Learned estimates of DFT results for known or invented materials (not simulated directly)

LuAlCrGaO₆ (space group No. 82) by ML-DFT (r2SCAN) → predicted band gap 2.98 eV
Ta₂NiS₆ (space group No. 164) by ML-DFT (r2SCAN) → predicted band gap 0.00 eV